Neural-network predictions for real and hypothetical materials (not first-principles results):

Compound  Method  Remark  Effective metal work function [eV]
Sb₃Be on HfO₂  ML-r2SCAN  a learned potential made the glass; this method failed a lab check  3.9
BaSb on HfO₂, interfacial oxygen 2 nm⁻²  ML-r2SCAN  a learned potential made the glass; this method failed a lab check  3.8